Approximate values from a learned model for materials that may not exist (not calculations).

ML-r2SCAN with spin–orbit coupling run on Li1 O5 Te1 V1 (P2_12_12_1, no. 19) finished: electronic band gap at the r2SCAN+SOC level = 2.96 eV
ML-r2SCAN with spin–orbit coupling run on C2H6AsONSeCl2 (P-1, no. 2) finished: electronic band gap at the r2SCAN+SOC level = 2.83 eV